A machine-learned model estimated all of the following values to approximate the stated functional; they are not calculations or measurements. Some random noise has been added.

The estimated r2SCAN result for the interfacial segregation energy of substitutional Zn at the interface between Bi (arsenic type) and Ge(001) (remark: an idealized interface) is -0.5 eV.
With estimated HSE06, the neutral complex binding energy for interstitial Pt and substitutional Ta on the Hf site on neighbouring sites in hafnon, HfSiO4 is about 1.27 eV.
If you need the best-site segregation energy (interface minus semiconductor interior) for a single Co interstitial at the Si(111) face beneath a layer of Sn (remark: an idealized interface), estimated r2SCAN gives -1.2 eV.
For the trap binding energy (last interstitial only, all species neutral, positive if trapped) for silicon containing a single Cu interstitial attached to a complex of one vacancy and two Se on adjoining lattice sites, the estimated HSE06 value is about 3.1 eV.
Within the estimated r2SCAN+rVV10 approximation, the relaxed separation work for the Fe(110)/delafossite-type PtCoO2(11-20) junction incorporating 10.4 Cl atoms per square nanometre (remark: this method has passed no lab check, and failed one on pairs that react) takes the value 0.9 J/m2.
Method: estimated HSE06; property: pair binding energy (neutral charge states, negative if unbound); structure: a single P atom replacing O directly beside Ag at an interstitial site in SnO; value: about 1.26 eV.
In the case of one Cu atom in place of a host W atom and the S vacancy in adjacent positions in the bulk 2H-WS2 lattice, the binding energy (cost of moving the two defects far apart, all species neutral) from estimated HSE06 is about 1.4 eV.
The short answer is that the estimated HSE06 association energy (energy released on pairing, with all species neutral) for zinc-blende CdTe containing Ti at an interstitial site and the Al interstitial as nearest neighbours is 1.33 eV.
